Surrogate-model predictions

estimated r²SCAN+rVV10 predicts that P63/mmc Tm(0001) on P63/mmc Ta4AlC3(0001) has an ideal work of separation of 3.55 J/m2.
estimated r²SCAN+rVV10 predicts that MgAu(110) with an IrO2(110) overlayer has an ideal work of separation of 2.93 J/m2.
estimated r²SCAN+rVV10 gives cubic ZrO2(110) with a Na2PtO2(001) overlayer an ideal work of separation of 1.06 J/m2.
estimated r²SCAN+rVV10 gives LaH2(111) with a Ti8C5(0001) overlayer an ideal work of separation of 2.7 J/m2.